Within ML-r2SCANh, Hf3RuSn4O12 (Pm, No. 6) is found to have a static dielectric constant of 26.3.

CaCuSeF (P4/nmm) was studied in ML-r²SCAN, where its static dielectric constant equals 13.9.

Within ML-r2SCAN+U and HSE06, BaNiHoO6 (P312) is found to have a static dielectric constant of 14.0.

Within ML-r²SCAN, LiScAs2O7 (P21) is found to have a static dielectric constant of 8.2.